{"compound": "(Al2O3)0.743(La2O3)0.162(CaO)0.095 glass", "method": "ML-r2SCAN+rVV10", "remark": "a learned potential made the glass", "mass per unit volume [g/cc]": 3.82}
{"compound": "non-crystalline Zr29Al25La25Ta21", "method": "ML-DFT (r2SCAN)", "remark": "a learned potential made the glass", "mass per unit volume [g/cc]": 7.33}
{"compound": "Si0.77Mg0.23O0.452N0.878 glass", "method": "ML-r2SCAN+rVV10", "remark": "a learned potential made the glass", "mass per unit volume [g/cc]": 2.90}
{"compound": "Si0.93Zr0.07O0.8N0.8 glass", "method": "ML-r2SCAN+rVV10", "remark": "a learned potential made the glass", "mass per unit volume [g/cc]": 2.94}
{"compound": "Ge17As22Se9S52 glass", "method": "ML-r2SCAN+rVV10", "remark": "a learned potential made the glass", "mass per unit volume [g/cc]": 3.14}
{"compound": "Al33Se20S47 glass", "method": "ML-r2SCAN+rVV10", "remark": "a learned potential made the glass", "mass per unit volume [g/cc]": 2.93}
{"compound": "amorphous Fe76B8Zr16", "method": "ML-DFT (r2SCAN)", "remark": "a learned potential made the glass", "mass per unit volume [g/cc]": 7.34}
{"compound": "amorphous Ga45Hf3Sb52", "method": "ML-r2SCAN+rVV10", "remark": "a learned potential made the glass", "mass per unit volume [g/cc]": 6.01}
{"compound": "amorphous Ga29Ge21Zr50", "method": "ML-r2SCAN+rVV10", "remark": "a learned potential made the glass", "mass per unit volume [g/cc]": 6.57}
{"compound": "(Al2O3)0.538(MgO)0.323(ZrO2)0.138 glass", "method": "ML-r2SCAN+rVV10", "remark": "a learned potential made the glass", "mass per unit volume [g/cc]": 3.35}
{"compound": "(Sc2O3)0.424(HfO2)0.4(Ta2O5)0.176 glass", "method": "ML-r2SCAN+rVV10", "remark": "a learned potential made the glass", "mass per unit volume [g/cc]": 6.55}
{"compound": "amorphous Hf92Al8 oxynitride with 16% N", "method": "ML-r2SCAN+rVV10", "remark": "a learned potential made the glass", "mass per unit volume [g/cc]": 9.36}
{"compound": "(Ta2O5)0.653(TiO2)0.215(GeO2)0.132 glass", "method": "ML-r2SCAN+rVV10", "remark": "a learned potential made the glass", "mass per unit volume [g/cc]": 6.88}
{"compound": "amorphous Zr80Cu20 oxide", "method": "ML-r2SCAN+rVV10", "remark": "a learned potential made the glass", "mass per unit volume [g/cc]": 5.57}
{"compound": "Al0.41Si0.27Y0.19B0.13O0.958N0.451 glass", "method": "ML-r2SCAN+rVV10", "remark": "a learned potential made the glass", "mass per unit volume [g/cc]": 3.38}
{"compound": "As28Te30Se42 glass", "method": "ML-r2SCAN+rVV10", "remark": "a learned potential made the glass", "mass per unit volume [g/cc]": 4.90}
{"compound": "amorphous Si70Ge19Al11 oxide", "method": "ML-r2SCAN+rVV10", "remark": "a learned potential made the glass", "mass per unit volume [g/cc]": 2.55}
{"compound": "(La2O3)0.51(Nb2O5)0.29(Al2O3)0.2 glass", "method": "ML-r2SCAN+rVV10", "remark": "a learned potential made the glass", "mass per unit volume [g/cc]": 5.39}
{"compound": "Ge19As18Te35Se28 glass", "method": "ML-r2SCAN+rVV10", "remark": "a learned potential made the glass", "mass per unit volume [g/cc]": 4.89}
{"compound": "(Bi2O3)0.7(La2O3)0.3 glass", "method": "ML-r2SCAN+rVV10", "remark": "a learned potential made the glass", "mass per unit volume [g/cc]": 7.52}
{"compound": "In9Se43S48 glass", "method": "ML-r2SCAN+rVV10", "remark": "a learned potential made the glass", "mass per unit volume [g/cc]": 3.50}
{"compound": "(Bi2O3)0.93(La2O3)0.07 glass", "method": "ML-r2SCAN+rVV10", "remark": "a learned potential made the glass", "mass per unit volume [g/cc]": 8.14}
{"compound": "Zr59N41 glass", "method": "ML-DFT (r2SCAN)", "remark": "a learned potential made the glass", "mass per unit volume [g/cc]": 6.41}
{"compound": "amorphous Si51K33Na16 oxide", "method": "ML-r2SCAN+rVV10", "remark": "a learned potential made the glass", "mass per unit volume [g/cc]": 2.34}